# Properties predicted by machine learning for real and hypothetical materials (not calculations)

When La3MnAlS7 in P63 is calculated with ML-r²SCAN, the Debye temperature is 306 K.

We ran ML-r²SCAN+rVV10 on In3AsSe3 in Cm and found that its Debye temperature is 189 K.

We ran ML-r²SCAN on AlLa$_2$Rh$_2$ in Immm and found that its Debye temperature is 186 K.

We ran ML-r²SCAN+rVV10 on CaSr2SnO in P4/mmm and found that its Debye temperature is 346 K.

When Sn$_3$Th in P-62m is calculated with ML-r²SCAN, the Debye temperature is 201 K.

We ran ML-r²SCAN on K$_2$NbO$_{15}$Si$_6$ in P-1 and found that its Debye temperature is 472 K.

When Ni$_7$Pd$_5$ in C2/m is calculated with ML-r²SCAN, the Debye temperature is 370 K.

When P$_2$SiZn in P-4m2 is calculated with ML-r²SCAN, the Debye temperature is 515 K.

When AgGa$_2$In$_6$ in C2/m is calculated with ML-r²SCAN, the Debye temperature is 122 K.

We ran ML-r²SCAN+rVV10 on BSc$_3$Se$_6$ in P6$_3$/m and found that its Debye temperature is 280 K.

When In$_5$PtRh$_4$ in P4/mmm is calculated with ML-r²SCAN, the Debye temperature is 275 K.

When Ag$_2$F$_8$W in P-1 is calculated with ML-r²SCAN+U, the Debye temperature is 161 K.